At the ML-r2SCAN level, BiTi2O5 (space group P4/mmm) shows a shear modulus μ of 60 GPa. At the ML-r2SCAN level, Na8O6Sn(11-20) surface (space group P63cm, #185) shows a surface formation energy of 0.59 J/m^2. According to ML-r2SCAN+U, Cd2Na2O9Sr4Zr (space group P2/m, #10) has an average electron effective mass of 0.42 m_0. According to ML-r2SCAN+rVV10, amorphous Ta41Hf39Al20 oxide (remark: a learned potential made the glass) has a ρ of 7.73 g/cc. At the ML-r2SCAN level, Mn3AlSn4Mo8SN3 (space group P-62m) shows a ρ(300 K) of 90 μΩ-cm. According to ML-r2SCAN, La4Ti3Sb3Pb4Br3O22 (space group R3) has a static εr of 47.5. At the ML-r2SCAN level, a HfPt gate electrode on a-HfO2 (remark: a learned potential made the glass) shows an ideal work of separation with unrelaxed surfaces of 3.53 J/m^2. At the ML-r2SCAN+rVV10 level, amorphous As22Hf14Nb37Se27 (remark: a learned potential made the glass) shows a modulus of elasticity of 90 GPa. At the ML-r2SCAN level, a TlAu gate electrode on a-ZrO2 (remark: a learned potential made the glass) shows an ideal work of separation with unrelaxed surfaces of 0.32 J/m^2. According to ML-r2SCAN+U, K3Rb3Ni4S8 (space group I-42d) has a heat of formation of -0.91 eV atom⁻¹. According to ML-DD-RSH-CAM, the point defect V_O in strontium magnesium niobate (space group P-3m1, #164) (remark: further charges may be stable) has a (1+/0) donor level above the valence band of 4.86 eV. According to ML-r2SCAN with HSE06 band edges, the point defect Vac_O in aluminium orthovanadate (space group Cmcm, #63) (in the growth environment that most promotes this defect) (remark: further charges may be stable) has an E_form (EF at midgap) of 2.55 eV. According to ML-r2SCAN, Si and Sn on each other's sites in O4SiSn (space group I41md, #109) (charge: 0) has a site-exchange energy for two neighboring atoms of 0.15 eV. At the ML-HSE06 level, Cs2I13In3PtTl6 (space group P1, #1) shows a predicted Eg of 1.79 eV. According to ML-rev-vdW-DF2, Al4As2Se6O3 (space group Amm2) has a heat of formation of -1.32 eV atom⁻¹. At the ML-r2SCAN and r2SCAN+rVV10 level, BaP4Si3Zn (space group P21/m, #11) shows a high-frequency dielectric constant of 9.4. At the ML-r2SCAN with HSE06's shift level, amorphous S69Sn16W15 oxide (remark: a learned potential made the glass; this method failed a lab check) shows a predicted optical gap E_opt from Tauc extrapolation of 4.34 eV. According to ML-r2SCAN+rVV10, amorphous C69Cu31 oxynitride with 31% N (remark: a learned potential made the glass) has a ρ of 3.77 g/cc. According to ML-r2SCAN, Pt11Sr3(103) surface (space group Immm, #71) has a work function φ of 4.00 eV. At the ML-r2SCAN level, the (20-21) surface of MgHfNi4Ge2 (space group P-6m2) shows a surface formation energy of 1.81 J/m^2. At the ML-r2SCAN level, RbH2AsO2 (space group Pnma) (remark: without LO-TO splitting) shows a highest Γ-point phonon frequency of 2480 cm-1. According to ML-r2SCAN, O20Th7Zr3 (space group P-1, #2) has an average electron effective mass of 3.3 m_0. According to ML-r2SCAN, CaO6RaTi2 (space group I4mm, #107) has an effective mass of holes of 1.51 m_0. According to ML-r2SCAN, PbS4Tm2 (space group Pnma, #62) (remark: without LO-TO splitting) has a highest Γ-point phonon frequency of 338 cm-1.